Machine-learning estimates, not calculations

crystal; theory; remark; W_sep [J/m^2]
tin monosulfide (100)/strontium sulfide (100); estimated r²SCAN+rVV10; -; 0.38
TmTl (111)/silver aluminum telluride (110); estimated r²SCAN+rVV10; this method failed a lab check: work of separation; 1.62
cobalt monoboride (001)/tantalum (100); estimated r²SCAN+rVV10; -; 4.73
BaPd (010)/K3OI (110); estimated r²SCAN+rVV10; this method failed a lab check: work of separation; 0.45
Cu3Al (021)/Cu6Sn5 (110); estimated r²SCAN+rVV10; -; 2.51
Fd-3m Si(110) on P21/c LaTaO4(001); estimated r²SCAN+rVV10; -; 1.41
PtSn (10-11)/tungsten carbide (10-10); estimated r²SCAN+rVV10; -; 2.8
iridium monosilicide (011)/barium iodide (101); estimated r²SCAN+rVV10; this method failed a lab check: work of separation; 0.61